Values estimated by a neural network for known or invented materials (not calculations).

[ML-DFT (r2SCAN)] K2Li14Pb3Se14 (Pmm2), at 300 K: isotopically pure lattice thermal conductivity = 1.14 W/(m K)
[ML-r2SCAN+U] CoVTiNaO8 (P2_13), temperature: 300 K: isotopically pure lattice thermal conductivity = 1.78 W/(m K)
[ML-DFT (r2SCAN)] InSr3N3 (P6_3/m): mean lattice thermal conductivity with one isotope of each element at 300 K by the Boltzmann equation in r2SCAN = 4.2 W/(m K)
[ML-DFT (r2SCAN)] KNa2PS4 (P-421c), at 300 K: isotopically pure lattice thermal conductivity = 0.68 W/(m K)
[ML-DFT (r2SCAN)] CaAs2O6 (P6_3/mcm), temperature: 300 K: isotopically pure lattice thermal conductivity = 18.5 W/(m K)
[ML-r2SCAN+rVV10] MgSr2Se3 (Imm2): mean lattice thermal conductivity with one isotope of each element at 300 K by the Boltzmann equation in r2SCAN = 3.9 W/(m K)
[ML-DFT (r2SCAN)] Sc2AlCrO6 (P-1), at 300 K: isotopically pure lattice thermal conductivity = 12.9 W/(m K)
[ML-DFT (r2SCAN)] SrB6O4N4 (C2/c), temperature: 300: mean lattice thermal conductivity with one isotope of each element at 300 K by the Boltzmann equation in r2SCAN = 9.9 W/(m K)
[ML-DFT (r2SCAN)] NbSr2N3 (C2/c), temperature: 300 K: isotopically pure lattice thermal conductivity = 2.27 W/(m K)
[ML-DFT (r2SCAN)] ReY2O5 (I4/m), temperature: 300 K: isotopically pure lattice thermal conductivity = 5.7 W/(m K)
[ML-r2SCAN+U] OsNiSrO6 (P312), temperature: 300 K: isotopically pure lattice thermal conductivity = 4.5 W/(m K)
[ML-DFT (r2SCAN)] SmCuC2N4 (R-3m), temperature: 300: mean lattice thermal conductivity with one isotope of each element at 300 K by the Boltzmann equation in r2SCAN = 2.75 W/(m K)